Estimated by a model fitted to DFT

1. ScPdSb(110) on Ca3WO6(010): surrogate r2SCAN+rVV10 work of separation 1.61 J/m²
2. Zn(0001) on BeAl2O4(101) (olivine structure): surrogate r2SCAN+rVV10 (remark: this method failed a lab check: a work of adhesion's change between two substrates) work of separation 0.68 J/m²
3. Fm-3m HfN(100) on Pm-3m CuAu3(110): surrogate r2SCAN+rVV10 work of separation 2.48 J/m²
4. NdNbO4(22-1) on Sm2O2S(0001): surrogate r2SCAN+rVV10 work of separation 1.87 J/m²
5. CaTi2O4(001) on PdTe(10-10): surrogate r2SCAN+rVV10 work of separation 1.9 J/m²
6. Cr3C(001) on ErMg(110): surrogate r2SCAN+rVV10 work of separation 3.63 J/m²
7. Ag2F(10-10) on BeAl2O4(100): surrogate r2SCAN+rVV10 (remark: this method failed a lab check: work of separation) work of separation 2.38 J/m²
8. P42/mnm MoO2(001) on Im-3m Fe(111): surrogate r2SCAN+rVV10 work of separation 2.55 J/m²
9. NaScO2(10-14) on GdScO3(100): surrogate r2SCAN+rVV10 work of separation 1.37 J/m²
10. Pb2O3(10-2) on PbZrO3(011): surrogate r2SCAN+rVV10 work of separation 1.03 J/m²
11. Pd7Se4(100) on NbGa3(001): surrogate r2SCAN+rVV10 work of separation 2.57 J/m²
12. CoGa(111) on MgAu(111): surrogate r2SCAN+rVV10 work of separation 2.69 J/m²
13. SiO2(001) [P41212] on tetragonal HfO2(100): surrogate r2SCAN+rVV10 work of separation 2.92 J/m²
14. InAs(110) on cubic GaN(100): surrogate r2SCAN+rVV10 work of separation 2.14 J/m²
15. GaSb(110) on SrZn2P2(0001): surrogate r2SCAN+rVV10 work of separation 0.45 J/m²
16. P63/mcm Ta5N6(0001) on F-43m CdTe(110): surrogate r2SCAN+rVV10 (remark: this method failed a lab check: work of separation) work of separation 1.52 J/m²
17. P4/nmm BiOCl(001) on Fm-3m NaCl(100): surrogate r2SCAN+rVV10 work of separation 0.36 J/m²
18. BaZnF4(010) on Rb2TeCl6(110): surrogate r2SCAN+rVV10 work of separation 0.18 J/m²
19. PbSe(111) on tetragonal PbTiO3(100): surrogate r2SCAN+rVV10 work of separation 0.65 J/m²
20. MnAs(10-11) on ScB2(11-20): surrogate r2SCAN+rVV10 work of separation 2.69 J/m²
21. P4/mmm TiAlN2(001) [rock salt (100)] on I4/mmm ZrAl3(001): surrogate r2SCAN+rVV10 work of separation 3.33 J/m²
22. Zr5Te6(10-11) on Ru(0001): surrogate r2SCAN+rVV10 work of separation 2.17 J/m²
23. NbIr(100) on Cu3TaSe4(110): surrogate r2SCAN+rVV10 (remark: this method failed a lab check: work of separation) work of separation 2.32 J/m²
24. P-6m2 WN(10-10) on Im-3m Mo(100): surrogate r2SCAN+rVV10 work of separation 3.62 J/m²
25. TbHg(111) on Ta2C(0001): surrogate r2SCAN+rVV10 work of separation 3.15 J/m²
26. MoGe2(001) on NiSi(011): surrogate r2SCAN+rVV10 work of separation 2.98 J/m²
27. CuAl(11-2) on Ga(111): surrogate r2SCAN+rVV10 work of separation 2.2 J/m²
28. Ir(110) on Ti5Si3(10-11): surrogate r2SCAN+rVV10 work of separation 6.01 J/m²
29. CoSi2(110) on NaLuS2(10-14): surrogate r2SCAN+rVV10 (remark: this method failed a lab check: work of separation) work of separation 0.94 J/m²
30. Y2BiO2(101) on As2SO6(001): surrogate r2SCAN+rVV10 (remark: this method failed a lab check: work of separation) work of separation 0.83 J/m²
31. Ni3Si(100) on V3Sn(100): surrogate r2SCAN+rVV10 work of separation 4.86 J/m²
32. P4/nmm HfSiS(001) on P63/mmc Ho(0001): surrogate r2SCAN+rVV10 work of separation 1.81 J/m²